Surrogate-model predictions

Within ML-estimated DFT-HSE06, Mg replacing Ga next to C replacing Ga in GaAs (gallium(III) arsenide) is found to have a binding energy (positive means attraction) for neutral pair from neutral constituents of 1.79 eV. Within ML-DFT-HSE06, Ba on Zr's site next to Cl on O's site in monoclinic ZrO2 [P21/c] is found to have a binding energy (positive means attraction) for Ba_Zr[+] + Cl_O[3+] -> (Ba_Zr-Cl_O)[4+] of 0.77 eV. Within ML-DFT-HSE06, Ge migration by the interstitial mechanism in WS2 [P63/mmc] (bulk 2H, charge +2) is found to have a migration barrier of 1.26 eV. Within estimated DFT-HSE06, Hf on In's site next to Si on O's site in InGaZnO4 [P2/m] (an ordered alloy) is found to have a binding energy (positive means attraction) for Hf_In[+] + Si_O[2+] -> (Hf_In-Si_O)[3+] of -0.42 eV. Within ML-predicted DFT-HSE06, an interstitial Fe atom next to As replacing Ce in ceria (cerium dioxide) [Fm-3m] is found to have a binding energy (positive means attraction) for As_Ce[+] + Fe_i[3+] -> (As_Ce-Fe_i)[4+] of 0.53 eV. Within surrogate DFT-r2SCAN, interstitial F (F_i) diffusion in Pt (platinum) is found to have a migration barrier of 1.16 eV. Te replacing Si next to B replacing Si in 4H-silicon carbide [P6_3mc] was studied in ML-predicted DFT-HSE06 (remark: shallow levels aren't counted), where its E(0/-) - E_VBM equals 2.68 eV. Na replacing Mg next to Hf replacing Mg in MgO (magnesia) was studied in surrogate DFT-HSE06, where its binding energy (positive means attraction) for Hf_Mg[2+] + Na_Mg[-] -> (Hf_Mg-Na_Mg)[+] equals 0.9 eV. Within ML-estimated DFT-HSE06, a N vacancy next to P replacing Ga in GaN (gallium(III) nitride) is found to have a binding energy (positive means attraction) for P_Ga[0] + V_N[-] -> (P_Ga-V_N)[-] of 2.03 eV. Within ML-DFT-HSE06, an interstitial Mn atom next to an interstitial H atom in monoclinic hafnia [P2_1/c] is found to have a binding energy (positive means attraction) for Fermi level at the host's own trapped hole's level of -1.25 eV. Within estimated DFT-HSE06, an interstitial Cr atom next to Zr replacing Al in corundum (aluminum oxide) (remark: shallow levels aren't counted) is found to have an E(3+/2+) - E_VBM of 2.9 eV. Within estimated DFT-HSE06, O on C's site next to interstitial Li in C [Fd-3m] (remark: shallow levels aren't counted) is found to have an E_CBM - E(2+/+) of 5.09 eV.